Machine-learning estimates for real and hypothetical materials (not simulated directly)

ML-r2SCAN run on BeTaO₃ (P1̄, no. 2) finished: effective mass of a hole (m*_h) = 1.94 m_0
ML-r2SCAN run on RaAg₂O₂ (I4₁/amd, no. 141) finished: effective mass of a hole (m*_h) = 1.45 m_0
ML-r2SCAN+U+rVV10 run on Cs₃UBr₆ (P1, no. 1) finished: effective mass of a hole (m*_h) = 33 m_0
ML-r2SCAN+U run on MnVSiO4 (Imma) finished: effective mass of a hole (m*_h) = 5.1 m_0
ML-r2SCAN+rVV10 run on C₆H₁₄N₈NiO₂ (P2₁/c, no. 14) finished: effective mass of a hole (m*_h) = 7.0 m_0
ML-r2SCAN run on As2O5 (P-1) finished: effective mass of a hole (m*_h) = 5.0 m_0
ML-r2SCAN+rVV10 run on Cs₃CdCl₅ (I4/mcm, no. 140) finished: effective mass of a hole (m*_h) = 4.2 m_0
ML-r2SCAN+rVV10 run on Zn₄TeS₃ (Pmmm, no. 47) finished: effective mass of a hole (m*_h) = 0.49 m_0
ML-r2SCAN run on AgNbWO₆ (P3̄1c, no. 163) finished: effective mass of a hole (m*_h) = 1.23 m_0
ML-r2SCAN run on Rb₂SnF₆ (P3̄m1, no. 164) finished: effective mass of a hole (m*_h) = 17.4 m_0
ML-r2SCAN run on Na₃BO₃ (R3̄c, no. 167) finished: effective mass of a hole (m*_h) = 7.1 m_0
ML-r2SCAN+rVV10 run on NiGa2S4 (P-3m1) finished: effective mass of a hole (m*_h) = 2.37 m_0
ML-r2SCAN+rVV10, averaged at 300 K run on La₃InSe₆ (Pnnm, no. 58) finished: average effective mass of holes = 0.87 m_0
ML-HSE06 with spin-orbit coupling where it matters, averaged at 300 K run on Cs₂SnBr₆ (Fm3̄m, no. 225), carriers: holes finished: ⟨m_h*⟩ (HSE06) = 1.62 m_0
ML-r2SCAN run on BaAlO₂(OH) (P2₁/c, no. 14) finished: effective mass of a hole (m*_h) = 6.0 m_0
ML-r2SCAN run on Na₂C₂ (P6̄2m, no. 189) finished: effective mass of a hole (m*_h) = 3.3 m_0